Wherever a method is named below, the value is a machine-learned estimate of what it would give, not a calculation or measurement. Some random noise has been added.

The short answer is that the ML-predicted r2SCAN interfacial dopant segregation energy for the Nb3Ga/Si (111) interface with Sb at a site normally held by Si (remark: an idealized interface) is -0.7 eV.
Using ML-predicted HSE06, we find that the association energy for neutral defects (energy released on pairing) for the complex formed by Ge-site Ag and Ge-site Ba in zinc-blende SiGe (F-43m, an ordered alloy) is 1.0 eV.
Here the bulk-to-interface segregation energy for Sb at a site normally held by Si at the interface of TiAl3 on Si (100) (remark: an idealized interface) is given by ML-predicted r2SCAN as about -0.84 eV.
Evaluating the interfacial segregation energy (energy at the preferred interface site, taking the semiconductor interior as zero) for S on a host lattice site sitting between the Ru film and the Ge (111) surface (remark: an idealized interface) with ML-predicted r2SCAN gives -2.97 eV.
The binding energy (positive if they attract) (between neutral defects) obtained with ML-predicted HSE06 for the N_Si–Zr_Si complex in zinc-blende SiGe (ordered alloy) is about 0.8 eV.
ML-predicted r2SCAN predicts the work of separation (relaxed separated slabs minus the joined interface, per unit area, with the impurity on its preferred side) for Rh (111) on rock salt-type LiF (001) with 8.1e14 atoms/cm² of N trapped beneath the film (remark: not checked against measurements) to be 0.1 J/m2.
For the binding energy for neutral defects (energy cost of separating the pair) of a vacancy of Se next to Pt on W's site in 2H-WSe2 (P63/mmc), ML-predicted HSE06 yields about 1.3 eV.
The ML-predicted HSE06 prediction for the binding energy (positive if they attract) (between neutral defects) of a pair made of nickel at an interstitial site and zinc at an interstitial site in Si is 0.96 eV.
When B occupying one Si site at the interface between V3B2 and SiGe (100) (remark: an idealized interface) is treated with ML-predicted r2SCAN, the energy of segregation (dopant at the optimal interface site minus dopant in the semiconductor) is -1.45 eV.
If ML-predicted r2SCAN is used for Pt-terminated delafossite-type PtCoO2 (0001) covered first with O at a coverage of 0.86 ML and then with Pd (111) (remark: not checked against measurements), the resulting separation energy per unit area (after relaxation, impurity kept on the side that minimizes the energy) is 2.5 J/m2.
With exchange and correlation described by ML-predicted r2SCAN, the relaxed film-substrate work of separation for the interface between Au (111) and rock salt-type KCl (001) containing Cl impurities at 2.6e14 cm⁻² (remark: not checked against measurements) is about 0.0 J/m2.
[ML-predicted HSE06] The binding energy for neutral pair from neutral constituents (isolated defects minus complex) for a bismuth–titanium defect pair (Bi(Ge)–Ti(i)) in tetragonal GeO2 is 1.4 eV.
